Estimated by a model fitted to DFT

[surrogate DFT-HSE06] diamond cubic Si in Fd-3m, Pt on Si's site next to interstitial Mn: binding energy Eb (> 0 is attractive) for (Pt_{Si}–Mn_{i})^{0} from Pt_{Si}^{-} + Mn_{i}^{+} = 1.45 eV
[ML-estimated DFT-HSE06] alpha-Al2O3 in No. 167, complex formed by a substitutional K impurity at the Al site and a substitutional Y impurity at the Al site (KAl–YAl): binding energy Eb (> 0 is attractive) for Fermi level at the conduction band minimum = 0.25 eV
[surrogate DFT-HSE06] c-BN, boron monovacancy complexed with a zinc substitutional on boron: binding energy Eb (> 0 is attractive) for (Zn_{B}–V_{B})^{-} from Zn_{B}^{-} + V_{B}^{0} = 0.8 eV
[surrogate DFT-HSE06] 4H-CSi, complex formed by a substitutional Ge impurity at the Si site and an interstitial Cr atom (Ge_{Si}–Cr_{i}): binding energy Eb (> 0 is attractive) for (Ge_{Si}–Cr_{i})^{0} from Ge_{Si}^{0} + Cr_{i}^{0} = -0.01 eV